InS (P63/mmc), (30-31) surface by ML-r2SCAN -> ionisation energy 5.88 eV
β-AlIn0.25Ga0.75O3/β-Ga2O3 on β-Al1.25Ga0.75O3(010) by an ML model of a dielectric-dependent hybrid with spin–orbit coupling (remark: this method failed a lab check) -> CBO (β-Ga2O3 relative to β-AlIn0.25Ga0.75O3) -0.62 eV
Ba2O(CN2) (#166), interstitial barium by ML-r²SCAN with HSE06 band edges (remark: further charges may be stable) -> trap level Et − Ev (+/0) 3.31 eV
Ba2MgSbN (#36) by ML-r²SCAN and r²SCAN+rVV10 -> high-frequency dielectric constant 8.4
Ca3GaNi5As8 (#70) by ML-r2SCAN -> average linear thermal expansivity at T = 300 K 13.7 10⁻⁶/K
Tl3Bi2SbS6 (#12) by ML-r²SCAN+rVV10 -> formation enthalpy -0.47 eV atom⁻¹
germanium(IV) sulfide (GeS2) (#137), sulfur vacancy, in the growth environment that most promotes this defect by ML-r²SCAN+rVV10 with HSE06 band edges (remark: further charges may be stable) -> formation energy for EF in the middle of the band gap 0.98 eV
amorphous tin-germanium-tellurium-selenium (11 at.% Sn, 37 at.% Ge, 25 at.% Te and 27 at.% Se) by ML-r²SCAN+rVV10 (remark: a learned potential made the glass) -> dens. 5.32 g/cm³
Mo(110) on top of Mo-terminated MoB2(0001) (rhombohedral MoB2 type) by ML-r²SCAN+rVV10 (remark: this method failed a lab check) -> ideal work of separation 5.64 J/m²
amorphous aluminum-silicon-selenium (49 at.% Al, 16 at.% Si and 35 at.% Se) by ML-r²SCAN with HSE06's shift (remark: a learned potential made the glass; this method failed a lab check) -> estimated optical band gap (Tauc) 1.94 eV
cubic GaSb(110) contacted by hexagonal TaB2(0001) by ML-r²SCAN+rVV10 with HSE06 band edges (remark: this method failed a lab check) -> n-type barrier height 0.29 eV
TbFeAl2 (#63) by ML-r2SCAN -> shear modulus 49 GPa
La2AuCu3Sn4 (#115) by ML-r2SCAN -> plasma energy ħω_p 4.28 eV
Ti7WCu8P12 (Pm) by ML-r2SCAN -> compression modulus 139 GPa
C7H4Li2O6S (P-1) by ML-r²SCAN+rVV10 -> shear modulus 10.7 GPa
HfReB2(301) slab (#62) by ML-r2SCAN -> specific surface energy 3.04 J/m²
SrCaMgAsP (Cmc21) by ML-GW (G0W0 from r²SCAN) -> estimated Eg 2.26 eV
PdSn on BP(110) by ML-r²SCAN with HSE06 band edges (remark: this method failed a lab check) -> n-type barrier height 1.34 eV
Al2O3 with an Au3Pt overlayer, interfacial oxygen 4.5 nm⁻² by ML-r2SCAN (remark: a learned potential made the glass) -> work of separation W_sep without relaxation 2.01 J/m²
F-43m BAs(110) on Cmc21 BaMgF4(010) by ML-r²SCAN+rVV10 with HSE06 band edges -> VBO (BAs relative to BaMgF4) 5.18 eV
La4Ge2Bi (Cmce) by ML-r2SCAN -> formation enthalpy -0.98 eV atom⁻¹
yttrium oxychloride (YOCl) (#166) by ML-r2SCAN -> r2SCAN-BTE orientationally averaged lattice thermal conductivity at 300 K in the isotopically pure limit 11.3 W/(m K)
Ti11Ni4N2O4 (Pmma) by ML-r2SCAN -> formation enthalpy -1.64 eV atom⁻¹
amorphous SiO2/HfO2 with an oxide layer of 75% Y and 25% Ce by ML-r2SCAN (remark: a learned potential made the glass; this method failed a lab check; the HfO2 is largely crystalline) -> Vt shift -0.442 V